| Compound | Theory | CBO (film relative to the substrate) [eV] |
|---|---|---|
| Pnma SrZnO2(001) on R-3c AlF3(10-14) | ML-r2SCAN+rVV10 with HSE06 band edges | -2.73 |
| cubic BaO(100)/cubic SiGe(110) | ML-r2SCAN+rVV10 with HSE06 band edges | 0.54 |
| Fm-3m NaBr(100) on Fd-3m MgAl2O4(100), fit 2 | ML-r2SCAN+rVV10 with HSE06 band edges | -1.05 |
| I4/mmm Ba4As2O(110) on Pca21 HfO2(110), fit 2 | ML-r2SCAN+rVV10 with HSE06 band edges | -1.52 |